Output of a DFT surrogate for known or invented materials

[ML-r2SCAN+U and HSE06] BaFePb2F8 (P-1): highest infrared-active longitudinal optical mode frequency = 456 cm-1
[ML-DFT (r2SCAN)] Zr2CuGe4 (Cmcm): single-crystal elastic constant C66 = 97.7 GPa
[ML-DFT (r2SCAN)] Y2CuSi3 (Cm): max. plasma freq. = 4.00 eV
[ML-DFT (r2SCAN)] ScHfNbN3 (P2_1/m): volume-specific absorption cross-section σ_abs/V of a small sphere in H₂O (700–1350 nm) = 7.30 μm²/μm³
[ML-DFT (r2SCAN)] La6YRh4 (P-4): D(EF) = 0.85 per eV per atom
[ML-DFT (r2SCAN)] Mn23P6 (Fm-3m): phonon free energy Fph(100 K) = 39.4 meV per atom
[ML-hybrid DFT (HSE06)] Cs2LiLaBr6 (P21/c): predicted Eg^dir (with SOC) = 5.42 eV
[ML-DFT (r2SCAN)] BaSr2Al (P4mm): single-crystal elastic constant C33 = 27 GPa